Surrogate-model predictions for real and hypothetical materials (not calculations).

formula  symmetry  system  method  remark  result
InMoO3  #148  -  ML-r2SCAN+U+rVV10  -  bulk elastic modulus 185 GPa
GaLa4N5(100)  #36  -  ML-r2SCAN+rVV10  -  valence band maximum below the vacuum level 2.62 eV
amorphous Sb16Ge4Te67S13  -  -  ML-HSE06  a learned potential made the glass  predicted gap without tail states 1.24 eV
BeGa2O6Pt  #148  -  ML-r2SCAN  -  high-frequency dielectric constant 5.08
As2BaMg2(103)  #139  from the bulk band edges  ML-r2SCAN+rVV10  -  valence band maximum below the vacuum level 3.84 eV
Ba2Hf3Mg4O24Ru6  #12  -  ML-r2SCAN0  -  low-frequency dielectric constant 17.1
InGaSe3  Cc  (010) surface  ML-r2SCAN  -  valence band maximum below the vacuum level 5.84 eV
Na28Sb18Al18Ti36 metallic glass  -  -  ML-r2SCAN with HSE06's shift  a learned potential made the glass; this method failed a lab check  predicted E_Tauc 2.06 eV